Formula	Symmetry	Functional	Resistivity at 300 K [μΩ cm]
ScTiPt2	Pmma	ML-DFT-r2SCAN	32.1
Sc4Mg9Sn3	R-3m	ML-DFT-r2SCAN	32.9
Ti3N	P6322	ML-DFT-r2SCAN	81
Y7Co2Bi2	Imm2	ML-PBEsol+SOC	203
WTi4N5	Immm	ML-DFT-PBEsol	26.5
titanium diboride	P6/mmm	ML-DFT-r2SCAN	6.4
YCuCr	P63/mmc	ML-DFT-PBEsol	65
TaNiAu2	P4mm	ML-DFT-r2SCAN	14.1
In3Pd2Rh	Fm-3m	ML-PBEsol+SOC	13.7
Ni3Pt	Pm-3m	ML-DFT-PBEsol	3.45
Pd5RhAu9	I4	ML-DFT-r2SCAN	7.2
MnRuSi	P-62m	ML-DFT-PBEsol	79